Please note that all values here are machine-learned estimates of the indicated method's results, not actual calculations or measurements. Some random noise has been added.

When the Zn(0001)/V-ended A15-type V3Si(111) stack with B at 3/4 monolayer coverage between the layers (remark: this method has passed no lab check, and failed one on pairs that react) is treated with ML-r2SCAN+rVV10, the interfacial work of separation is 2.1 J/m2.
Next is substitutional Mg on the Ge site and interstitial Fe in adjacent positions in the SiGe lattice, where ML-HSE06 puts the binding energy (drop in energy from two distant neutral defects to one neutral pair) at 2.2 eV.
This section concerns Sb at a site normally held by As and Sb at a site normally held by Al on neighbouring sites in AlAs (F-43m), whose neutral binding energy (referenced to the two isolated neutral defects, positive if pairing is favoured) in ML-HSE06 is 1.1 eV.
This section concerns P substituting for Si placed at the Mg-on-SiGe(110) interface (remark: an idealized interface), whose interface segregation energy (referenced to the dopant inside the semiconductor, negative if the best interface site attracts it) in ML-r2SCAN is -1.3 eV.
The short answer is that the ML-HSE06 pairing energy (isolated neutral defects minus neutral pair, positive if bound) for the Pt interstitial and Au at a site normally held by Si side by side in SiGe is 1.4 eV.
